Rough figures, taken from calculations and perturbed at random.

System: AlN(10-10) with a ZrGe2 overlayer (remark: this method failed its lab check); functional: approximate r²SCAN with HSE06 band edges; electron injection barrier: about 2.2 eV.
When a Si–F defect pair (Si_Hf–F_O) in HfZrO4 (Pc, ordered alloy structure) is treated with approximate HSE06, the binding energy Eb for neutral defects (positive means attraction) is 0.7 eV.
Applied to β-Al0.5Ga1.5O3/β-Al1.25In0.25Ga0.5O3 on β-Ga2O3(001), approximate dielectric-dependent hybrid + spin-orbit coupling gives the electron barrier from β-Al0.5Ga1.5O3 into β-Al1.25In0.25Ga0.5O3 as about 0.44 eV.
For the hole barrier from In2Se3-down into SnS for SnS on In2Se3-down (remark: this method failed a lab check: barrier for holes), the approximate r²SCAN+rVV10 with HSE06 band edges value is -0.16 eV.
Note that the approximate r²SCAN+rVV10 with HSE06 band edges hole barrier from FeGa3 into InGaSb2 for FeGa3(101) on InGaSb2(112) [zincblende (110)] is 0.3 eV.
Modelling a vacancy–O defect pair (V_F–O_F) in CaF2 (Fm-3m) with approximate HSE06, one finds that the (+/0) charge transition level above the VBM is 3.70 eV.
Approximate r2SCAN predicts the site energy when replacing silicon in the second atomic layer of Si0.75Ge0.25, with the main interface site taken as zero for In replacing Ge or Si at the interface between Si0.75Ge0.25 and the Si(001) substrate (impurity sheet density 1.69×10¹⁴ cm⁻²) (remark: the alloy is an ordered stand-in) to be about 0.01 eV.
The approximate HSE06 number for the impurity energy in bulk Si0.5Ge0.5 relative to bulk silicon of Mg replacing Ge or Si at the interface between Si0.5Ge0.5 and the Si(001) substrate (impurity sheet density 1.69×10¹⁴ cm⁻²) (remark: the alloy is an ordered stand-in) is -0.61 eV.
The approximate r²SCAN (VASP, relaxed, cells: 4, k points: 1) functional places the ΦBn shift for B for Si in plane 4 (site 2, with 4 Si as neighbours) at a contact of amorphous Ti0.50Si0.50 on Si, sample 10 at about 1.0 eV.
Within the approximate HSE06 approximation, the segregation energy E_seg from the Al0.25Ga0.75As interior for the Se-on-As substitutional defect at the interface of Al0.25Ga0.75As on (001)-oriented GaAs (impurity sheet density 1.56×10¹⁴ cm⁻²) takes the value about 0.0 eV.
The entry for a Ni–As defect pair (Ni_i–As_Si) in diamond cubic Si (Fd-3m) (remark: As_Si–Ni_i(0) is lower with its parts further apart) records the approximate HSE06 binding energy Eb for As_Si⁺ + Ni_i⁰ + e⁻ → (As_Si–Ni_i)⁰ (positive means attraction) as about -0.38 eV.
We report the approximate r²SCAN+rVV10 with HSE06 band edges hole injection barrier for Cmcm CaAg(111) on C2/m GaTe(20-1) (remark: this method failed a lab check: a barrier's change between two metals on one substrate) as 1.08 eV.
Our approximate r²SCAN with HSE06 band edges estimate of the hole injection barrier for ZnSe(001) with a V overlayer (remark: this method failed a lab check: a barrier's change between two contacts on one III–V crystal; this method failed a lab check: a barrier's change between two nitrides or other such compounds on Si or Ge) is about 1.42 eV.
In the case of TiN(001) on TiO2(101) (anatase structure), the electron injection barrier from approximate r²SCAN+rVV10 with HSE06 band edges is about -0.26 eV.
Evaluating the binding energy Eb for Mg_Si⁻ + P_Si⁺ → (Mg_Si–P_Si)⁰ (positive means attraction) for a P–Mg defect pair (P_Si–Mg_Si) in α-quartz SiO2 (P3_221) with approximate HSE06 gives about 1.9 eV.
With approximate r2SCAN, the average segregation energy per defect for a (21-30) GB in Ru with O inserted in interstice 1 is about -2.3 eV.
The binding energy Eb for neutral defects (positive means attraction) obtained with approximate HSE06 for Ge on Al's site next to a vacancy of Al in wurtzite AlN (P63mc) (remark: v_Al can rearrange into a lower defect) is about 3.73 eV.
For the AlAs–GaP heterointerface, strained to GaP0.875Sb0.125 (001), approximate HSE06 + spin-orbit coupling gives the electron barrier from AlAs into GaP as about 0.10 eV.
